Surrogate-model predictions

[estimated HSE06] wurtzite GaN (P63mc), Sc on Ga's site next to interstitial Cl: Eb (isolated defects minus complex) for p-type limit, EF = Ev = 0.45 eV
[ML-estimated HSE06] monoclinic zirconium oxide (#14), Fe_Zr-Al_Zr associate: Eb (isolated defects minus complex) for Fermi level at the host's own trapped hole's level = 0.36 eV
[ML-HSE06] θ-aluminium oxide, La_Al-F_O associate: Eb (isolated defects minus complex) for EF = Ev + Eg/2 = 0.55 eV
[surrogate HSE06] rhombohedral perovskite lanthanum aluminum oxide, N_O-Ca_La associate: Eb (isolated defects minus complex) for n-type limit, EF = Ec = -0.22 eV
[ML-predicted HSE06] 4H-silicon carbide, O_i-Fe_i associate: Eb (isolated defects minus complex) for neutral pair from neutral constituents = 1.15 eV
[ML-estimated HSE06] h-boron nitride (#194), Cr_i-Be_i associate: Eb (isolated defects minus complex) for (Be_i–Cr_i) (q = +2) from Be_i (q = +1) + Cr_i (q = +1) = 0.42 eV
[ML-predicted HSE06] diamond cubic Si (Fd-3m), Au on Si's site next to interstitial K: Eb (isolated defects minus complex) for neutral pair from neutral constituents = 1.17 eV
[estimated HSE06] anatase (titania), F_i-Ge_Ti associate: Eb (isolated defects minus complex) for (Ge_Ti–F_i) (q = +1) from Ge_Ti (q = 0) + F_i (q = +1) = 0.1 eV